Surrogate-model predictions for materials that may not exist (not simulated directly)

InZn (Pm-3m) was studied in ML-r2SCAN, where its absorption cross section per unit volume of a small sphere in water from 400 to 700 nm equals 3.37 μm²/μm³.

Within ML-r2SCAN, Ag4PdSn (Amm2) is found to have an absorption cross section per unit volume of a small sphere in water from 400 to 700 nm of 23.5 μm²/μm³.